ML-r²SCAN with HSE06's shift gives amorphous yttrium oxynitride (N/(N+O) = 0.7) (remark: a learned potential made the glass; this method failed a lab check) a predicted Tauc gap of 2.67 eV.
ML-r2SCAN gives ordered Cu3SiNiSe3.75S1.25 (Fmm2) a bulk modulus of 78 GPa.